# Predictions of a model fitted to DFT for possibly hypothetical materials (not first-principles results)

melt-quenched amorphous Se0.43S0.27Ge0.19Ga0.11 / ML-HSE06 (remark: a learned potential made the glass) / predicted gap without tail states 2.36 eV
Re(0001) on NaF(001) (rock salt structure) / ML-r2SCAN+rVV10 with HSE06 band edges / n-SBH 4.17 eV
HgBeS2 in Cm / ML-r²SCAN / electron effective mass m* 0.237 m0
Cd3Ga(H2AsO3)8·4H2O in P1 / ML-r2SCAN+rVV10 / shear modulus μ 12.9 GPa
cubic Hf4SnN2O15 in P-43m / ML-HSE06 / electronic dielectric constant 3.48
monoclinic rubidium zirconium tin telluride Rb2ZrSnTe4 in C2/m, (4 0 1) face / ML-r2SCAN+rVV10 / ionization potential (IP) 3.83 eV
cubic CdS(110) deposited on W(110) [Im-3m] / ML-r2SCAN+rVV10 (remark: this method failed a lab check) / interfacial work of separation 2.47 J/m²
triclinic zirconium magnesium oxide Zr11MgO24 in P1, (0 0 1) face / ML-r²SCAN / r2SCAN-calculated hydrogen adsorption energy ΔE_H -1.51 eV
tetragonal Ba2Ca2Y2Al2CoGe2 in P4mm, (0 0 1) face / ML-r²SCAN / surface energy σ 0.28 J/m²
MgHg3S4 in P-43m, Hg and Mg on each other's sites, charge: 0 / ML-r2SCAN+rVV10 / swap energy ΔE_swap for two nearby atoms 0.00 eV
ScNi2/O-terminated diamond(001) interface / ML-r2SCAN with HSE06 band edges (remark: this method failed a lab check) / n-SBH 3.71 eV
monoclinic lithium samarium vanadium oxide LiSm2VO6 in P21/c / ML-HSE06 / electronic dielectric constant 4.77